{"formula": "CaLaIn", "sg": "F-43m", "case": "neutral In vacancy, In-rich", "xc": "ML-r2SCAN", "defect formation energy [eV]": 2.55}
{"formula": "NaCaVO4", "sg": "Imma", "case": "neutral v(O), O-rich", "xc": "ML-r2SCAN", "defect formation energy [eV]": 5.49}
{"formula": "La4SnGeBiAsSe5", "sg": "P3m1", "case": "neutral V(Se), Se-rich", "xc": "ML-r2SCAN", "defect formation energy [eV]": 3.76}
{"formula": "BiSb (bismuth antimonide)", "sg": "R3m", "case": "neutral V(Bi), Bi-rich", "xc": "ML-r2SCAN+rVV10", "defect formation energy [eV]": 1.56}
{"formula": "Ba2Ag(BO3)2", "sg": "C2/m", "case": "neutral O vacancy, O-rich", "xc": "ML-r2SCAN", "defect formation energy [eV]": 2.25}
{"formula": "Ca7Si2NbN9", "sg": "P2_1/m", "case": "neutral V(N), N-rich", "xc": "ML-r2SCAN", "defect formation energy [eV]": 3.58}
{"formula": "Sc2CdO4", "sg": "R32", "case": "neutral V(O), O-rich", "xc": "ML-r2SCAN", "defect formation energy [eV]": 4.91}
{"formula": "Nb5Pd4As4", "sg": "I4/m", "case": "neutral As vacancy, As-rich", "xc": "ML-r2SCAN", "defect formation energy [eV]": 3.29}